Machine-learning estimates, not calculations

{"compound": "Sn(110) (I41/amd)/Ca4Bi2O(001) (I4/mmm) stack", "method": "estimated r2SCAN+rVV10", "remark": "this method failed a lab check: work of separation", "ideal work of separation [J/m²]": 0.74}
{"compound": "Cmcm ScGe(010) on I-42d ZnGeAs2(110)", "method": "estimated r2SCAN+rVV10", "remark": "this method failed a lab check: work of separation", "ideal work of separation [J/m²]": 1.53}
{"compound": "Ta5B6(010) (Cmmm)/GeS(100) (Pnma) stack", "method": "estimated r2SCAN+rVV10", "remark": "this method failed a lab check: work of separation", "ideal work of separation [J/m²]": 1.23}
{"compound": "V3Sn(100) (Pm-3n)/Al2O3(01-12) (R-3c) stack", "method": "estimated r2SCAN+rVV10", "remark": "this method failed a lab check: work of separation", "ideal work of separation [J/m²]": 2.17}
{"compound": "CaO(100) (Fm-3m)/MgTe2(100) (Pa-3) stack", "method": "estimated r2SCAN+rVV10", "ideal work of separation [J/m²]": 0.39}
{"compound": "MgF2(110) (P42/mnm)/Sr2NI(0001) (R-3m) stack", "method": "estimated r2SCAN+rVV10", "ideal work of separation [J/m²]": 0.28}
{"compound": "Tc(0001) (P63/mmc)/BaTiO3(100) (P4mm) stack", "method": "estimated r2SCAN+rVV10", "remark": "this method failed a lab check: work of separation", "ideal work of separation [J/m²]": 2.29}
{"compound": "Ag(111) on Si-ended Mo5Si3(110) (W5Si3 structure)", "method": "estimated r2SCAN+rVV10", "remark": "this method has passed no lab check, and failed one on pairs that react", "ideal work of separation [J/m²]": 2.04}
{"compound": "P6/mmm TaB2(10-11) on Ccce AuSn4(001)", "method": "estimated r2SCAN+rVV10", "ideal work of separation [J/m²]": 1.25}
{"compound": "CdSe(111)A (F-43m)/Li3P(0001) (P63/mmc) stack", "method": "estimated r2SCAN+rVV10", "ideal work of separation [J/m²]": 1.17}
{"compound": "P4/mmm CoPt(100) on P63/mmc La(0001)", "method": "estimated r2SCAN+rVV10", "ideal work of separation [J/m²]": 4.21}
{"compound": "NbTe4(110) (P4/mcc)/TaC(100) (Fm-3m) stack", "method": "estimated r2SCAN+rVV10", "ideal work of separation [J/m²]": 0.79}
{"compound": "Bi(0001) on C-ended Ti3AlC(001) (antiperovskite structure)", "method": "estimated r2SCAN+rVV10", "remark": "this method has passed no lab check, and failed one on pairs that react", "ideal work of separation [J/m²]": 1.59}
{"compound": "InTe(111) (Fm-3m)/TiGa3(112) (I4/mmm) stack", "method": "estimated r2SCAN+rVV10", "ideal work of separation [J/m²]": 1.14}
{"compound": "NbB2(0001) (P6/mmm)/MoO2(010) (P21/c) stack", "method": "estimated r2SCAN+rVV10", "ideal work of separation [J/m²]": 3.63}
{"compound": "HfTe2(0001) (P-3m1)/Mo2C(101) (Pbcn) stack", "method": "estimated r2SCAN+rVV10", "ideal work of separation [J/m²]": 1.64}